Estimates from a network trained on simulations for possibly hypothetical materials (not first-principles results):

GdMg2Ir (space group Cmcm) by ML-r2SCAN meta-GGA => estimated bandgap energy 0.0 eV
Ca2VPt3Si4 (space group P-4m2) by ML-r2SCAN meta-GGA => estimated bandgap energy 0.0 eV